Values estimated by a neural network for known or invented materials (not simulated directly):

| formula | theory | remark | φ_Bn [eV] |
|---|---|---|---|
| CrP2 contact to Si(110) | ML-r2SCAN with HSE06 band edges | this method failed a lab check | 0.4 |